Estimates, from a fitted model

# ML-estimated H_V [gigapascals]; ML-estimated volume per atom [Å³ per atom]; ML-estimated energy of formation [eV atom⁻¹]; ML-estimated Debye temperature [K]; ML-estimated polycrystalline bulk modulus [gigapascals]
Ca₈Cu₇.₈₉Ge₃₈.₁₁ (Pm-3n), 4.9 20.0 -0.23 295 68
Gd₃NbO₇, 7.9 13.64 -3.59 422 132
Ge₂Ir₃ (P6₃/mmc), 9 14.78 -0.26 285 242
Yb₂Te₁₆.₁Ti₀.₉, 1.2 32.1 -0.48 148 29.5
V₁₁Al₈, 6.1 14.46 -0.24 531 139
Ir3C, 10 12.33 -0.01 343 353
MgAg₂S₆F₂, 1.7 19.87 -0.83 220 26.6
MgSb, 1.9 27.2 -0.37 248 42.1
Cu2CdSiSe4, 2.5 22.3 -0.48 238 69
PrTaO4, 6.8 13.37 -3.52 404 156
Ti₃Ge₂, 10 16.17 -0.73 470 137
Zr₀.₆₄Ti₁.₃₆O₄, 9 10.91 -3.42 620 173
GdZnSiN₃, 13 12.21 -1.27 506 165
Ta₀.₁₅V₀.₈₅C, 32 9.55 -0.57 836 295
EuAl₁.₉Ga₂.₁, 3.9 20.7 -0.47 299 58
ZrNbTa, 3.2 19.93 -0.05 195 139
ScW₂, 9 18.11 -0.03 318 196
Ti₀.₈₁Te₀.₂₇Nb₀.₉Cr₄.₀₂, 9 14.07 -0.09 467 201
ZnGdCuS₃, 2.6 19.45 -1.39 282 67
CaGa₅.₁Al₀.₉, 3.8 19.91 -0.29 297 59
Si₂Rh₃Se (P6/mmm), 7.9 14.57 -0.67 360 167
Na₀.₉₅K₀.₀₅H₁.₉₆, 1.0 12.33 -0.21 457 17.8
Tl₂Sn(AsO₃)₂, 1.6 16.94 -1.35 227 39.5
Lu₂FeAl₄P₂, 6.2 17.15 -0.84 368 107
FeSb, 4.8 17.70 -0.08 315 84
LaPtIn0.63Zn3.37, 4.0 19.11 -0.57 261 91
FeIO, 3.2 21.1 -1.05 211 35.0
YMn₂Au₂, 2.9 19.16 -0.46 226 96
Ge3Ru2Pb3, 3.1 20.6 -0.07 203 91
Tb5Mg5Al12Fe4Si6, 6.9 17.34 -0.46 443 95
MnCoPt₀.₈Rh₀.₂Pd, 3.3 13.84 -0.29 316 172
SrCo₂Sn, 4.3 21.1 -0.24 251 63